A fitted model's guesses

When a (201) slab of Sr$_{3}$Al$_{2}$Ge$_{3}$ (strontium aluminum germanide) (Pnma, orthorhombic) is calculated with ML-r2SCAN, the work function φ is 3.00 eV.
When Na(110) on TiSi2(111) (C54 structure) is calculated with ML-r2SCAN+rVV10 (remark: this method failed a lab check), the work of interfacial separation per unit area is 1.15 J/m2.
We ran ML-r2SCAN+D3 on Se$_{47}$Si$_{36}$Te$_{17}$ glass (remark: a learned potential made the glass) and found that its ΔE$_{f}$ is -0.27 eV/atom.
When an isolated Zn solute atom in bcc Ca is calculated with ML-r2SCAN, the solution energy referenced to the solute's elemental chemical potential is 0.24 eV.
We ran ML-r2SCAN on LiCo2Rh3 (Pmma) and found that its heat of formation is -0.02 eV/atom.
When ordered Ca$_{3}$In$_{0.5}$Ga$_{0.5}$ (R$\bar{3}$m, rhombohedral) is calculated with ML-r2SCAN, the heat of formation is -0.28 eV/atom.
When Ge/Si$_{0.8125}$Ge$_{0.125}$Sn$_{0.0625}$, strained to Ge (001) is calculated with ML-HSE06 with spin–orbit coupling (remark: this method failed a lab check), the valence-band edge of Ge above that of Si$_{0.8125}$Ge$_{0.125}$Sn$_{0.0625}$ is 0.40 eV.
We ran ML-r2SCAN+rVV10 on bilayer CrAsS3 (remark: this method failed a lab check) and found that its separation work is 0.292 J/m2.
When Pt-doped hcp-Co at 650 K is calculated with ML-r2SCAN, the free energy of grain boundary segregation is -0.24 eV.
We ran ML-r2SCAN+rVV10 on K$_{2}$NaGdBr$_{6}$ (potassium sodium gadolinium bromide) (P2$_{1}$/m, monoclinic) and found that its hole mass is 3.5 mₑ.
We ran an ML model of the study of a defect (r2SCAN+rVV10, against HSE06's band edges) on Bi on S's site in LiCdGaS3 (Cc) (remark: further charges may be stable) and found that its formation energy of the defect with the Fermi level at mid-gap, under growth conditions that favour it is 1.86 eV.
When ZrO$_{2}$-La$_{2}$O$_{3}$-P$_{2}$O$_{5}$ glass (molar ratio 78:15.9:6.1) is calculated with ML-r2SCAN with HSE06's shift (remark: a learned potential made the glass; this method failed a lab check), the predicted Tauc gap energy E$_{T}$ is 5.25 eV.
We ran ML-HSE06 on BaAl$_{2}$Se$_{4}$ (barium aluminum selenide) (Cccm, orthorhombic) and found that its ε$_{∞}$ is 4.67.
We ran ML-r2SCAN+D3 on amorphous Ge25Sb28S37Te10 (remark: a learned potential made the glass) and found that its ΔE$_{f}$ is -0.09 eV/atom.
We ran ML-HSE06 on Rb3LuO3 (C2/m) and found that its ε$_{∞}$ is 2.81.
When cubic PbTe(100) deposited on cuprite Cu$_{2}$O(110) is calculated with ML-r2SCAN+rVV10 (remark: this method failed a lab check), the interface separation energy is 1.11 J/m2.
We ran ML-r2SCAN+rVV10 on As$_{43}$Sb$_{27}$S$_{22}$Se$_{8}$ glass (remark: a learned potential made the glass) and found that its energy of formation is -0.01 eV/atom.
We ran ML-r2SCAN on an AuCu contact to Ga$_{2}$AsP(001) and found that its interface energy E$_{int}$ is 0.80 J/m2.
We ran ML-r2SCAN+rVV10 with HSE06 band edges on the CuPd(110)/scheelite-structured CaWO$_{4}$(112) interface and found that its electron injection barrier is 1.68 eV.
We ran ML-r2SCAN+rVV10 on the (110) Ca2Ag2USe6 surface (C2/m) and found that its ionization energy is 5.31 eV.
When monolayer GaSe on Cd(10-10) is calculated with ML-r2SCAN+rVV10 with HSE06 band edges (remark: this method failed a lab check), the electron injection barrier is 0.73 eV.
When tetragonal TaMoN(001) deposited on hexagonal ZnS(10$\bar{1}$0), coincidence cell 3 is calculated with ML-r2SCAN+rVV10 (remark: this method failed a lab check), the interface separation energy is 0.89 J/m2.
When a (001) slab of SrCaCe$_{2}$As$_{4}$ (strontium calcium cerium arsenide) (P2/m, monoclinic) is calculated with ML-r2SCAN+rVV10, the ionization energy is 3.27 eV.
When Al$_{2}$NdO$_{5}$ (aluminum neodymium oxide) (C2/c, monoclinic) is calculated with ML-r2SCAN (remark: without LO-TO splitting), the highest-frequency Γ mode without LO–TO splitting is 909 cm^-1.
When CaYAl2 (Pnma) is calculated with ML-r2SCAN, the plasma frequency ω$_{p}$ is 2.10 eV.
When P63/mmc Ho(10-10) on P3121 BaZnO2(10-10) is calculated with ML-r2SCAN+rVV10 with HSE06 band edges (remark: this method failed a lab check; 4f levels left out), the electron injection barrier is 0.46 eV.
We ran ML-r2SCAN with hybrid band edges on an InP channel with an a-Hf$_{0.5}$Zr$_{0.5}$O$_{1.71}$N$_{0.19}$ dielectric (remark: a learned potential made the glass; this method failed a lab check) and found that its conduction-band edge of Hf$_{0.5}$Zr$_{0.5}$O$_{1.71}$N$_{0.19}$ above that of InP is 2.07 eV.
We ran ML-r2SCAN+rVV10 with HSE06 band edges on the Au(111)/SrO-terminated cubic perovskite-structured SrTiO$_{3}$(001) interface and found that its electron injection barrier is 2.28 eV.
When amorphous Ge41As27In6Se26 is calculated with ML-r2SCAN with HSE06's shift (remark: a learned potential made the glass; this method failed a lab check), the predicted Tauc gap energy E$_{T}$ is 0.52 eV.
We ran ML-r2SCAN+rVV10 with HSE06 band edges on a cubic Mo$_{3}$Ge(100) contact on zircon-type HfSiO$_{4}$(110) (remark: this method failed a lab check) and found that its electron injection barrier is 2.17 eV.
We ran ML-HSE06 on the (110) surface of GaTeS (P21/c) (from the bulk band edges) and found that its ionization energy is 5.40 eV.
When a (110) slab of CuInSe$_{2}$ (copper indium selenide) (I$\bar{4}$2d, tetragonal) (from the bulk band edges) is calculated with ML-r2SCAN, the ionization energy is 5.01 eV.